Approximate values from a learned model (not first-principles results).

## monoclinic CaSiPd₂O₇ (C2)
ML-r²SCAN+U results
speed of sound (transverse waves): 3.44 km/s

## tetragonal Ca₃Ga₁₈GePt₄Au₃ (P-4m2)
ML-DFT-r2SCAN results
speed of sound (transverse waves): 1.76 km/s

## cubic CaNi₂ (Fd-3m)
ML-DFT-r2SCAN results
speed of sound (transverse waves): 2.77 km/s

## tetragonal Y₄Ta₄Ge₇Pd₃ (P-4)
ML-DFT-r2SCAN results
speed of sound (transverse waves): 2.66 km/s